At the ML-r2SCAN+rVV10 level, Hf3Se4Cl (2L) (remark: this method failed a lab check) shows a work of separation of 0.320 J/m².